Approximate values from a learned model for possibly hypothetical materials (not first-principles results):

1. CaY5Ag4 in P4/mmm, (001) surface: ML-r²SCAN E_vac − EF 2.90 eV
2. Ca2SiS8O28 in P2_1/c, No. 14: ML-r²SCAN (remark: without LO-TO splitting) highest Γ-point phonon frequency 1425 1/cm
3. Sr2Mg2Zr3O10 in P3m1: ML-HSE06 estimated bandgap energy 4.91 eV
4. non-crystalline Nb0.66Ta0.28Hf0.06Ox: ML-r2SCAN+rVV10 (remark: a learned potential made the glass) formation energy per atom -2.93 eV per atom